Surrogate-model predictions

## beta-Si3N4, Sc_Si-O_i pair
surrogate HSE06 results
binding energy (positive if they attract) (Sc_Si(-1) + O_i(-2) → Sc_Si–O_i(-3)): -0.44 eV

## 4H-SiC, migration of the Li_Si–Vac_Si pair, q=+1
ML-r2SCAN results
migration barrier: 4.22 eV

## monoclinic Ga2O3, Be_Ga-Re_Ga pair
ML-predicted HSE06 results
remark: shallow levels aren't counted
transition level above valence band (0/-1): 4.01 eV

## monoclinic HfO2, C_Hf-In_Hf pair
estimated HSE06 results
remark: shallow levels aren't counted
transition level above valence band (0/-1): 1.16 eV